1. amorphous Si57Ti22Ca11B10 oxide: ML-r2SCAN+rVV10 (remark: a learned potential made the glass) mass density (ρ) 2.6 g/cc
2. amorphous Ga18Ge10Te72: ML-r2SCAN+rVV10 (remark: a learned potential made the glass) mass density (ρ) 5.4 g/cc
3. amorphous aluminum hafnium silicon oxynitride (Hf/(Al+Hf+Si) = 0.18, Si/(Al+Hf+Si) = 0.12, N/(N+O) = 0.22): ML-r2SCAN+rVV10 (remark: a learned potential made the glass) mass density (ρ) 4.6 g/cc
4. a-Hf0.49Te0.21Si0.21Zr0.09O2: ML-r2SCAN+rVV10 (remark: a learned potential made the glass) mass density (ρ) 6.5 g/cc